Machine-learning estimates, not calculations

## tetragonal AgInTe2 (001) covered by cubic LaSn3 (100)
estimated r²SCAN+rVV10 results
remark: this method failed a lab check: work of separation
work of separation: 1.21 J m⁻²

## tetragonal BaS3 (001) covered by tetragonal OsAl2 (001)
estimated r²SCAN+rVV10 results
work of separation: 1.76 J m⁻²

## P63/mmc Ru2B3(10-12) on I41/amd Sn(101)
estimated r²SCAN+rVV10 results
work of separation: 2.6 J m⁻²

## Sn(100) on N-ended Ti3AlN(111) (antiperovskite structure)
estimated r²SCAN+rVV10 results
remark: this method has passed no lab check, and failed one on pairs that react
work of separation: 1.55 J m⁻²

## cubic ScRh3 (100) covered by hexagonal PdTe (10-10)
estimated r²SCAN+rVV10 results
work of separation: 2.51 J m⁻²

## TiO2 (101) [P42/mnm] covered by hexagonal Nb2AlC (0001)
estimated r²SCAN+rVV10 results
remark: this method failed a lab check: work of separation
work of separation: 3.08 J m⁻²

## cubic Li2AgSb (110) covered by cubic LaPt2 (110)
estimated r²SCAN+rVV10 results
remark: this method failed a lab check: work of separation
work of separation: 1.8 J m⁻²

## trigonal Ti2O (10-10) covered by cubic Pt (100)
estimated r²SCAN+rVV10 results
work of separation: 6.53 J m⁻²